It is well established that the ML-estimated band gap of YSbO$_{4}$ is 4.36 eV.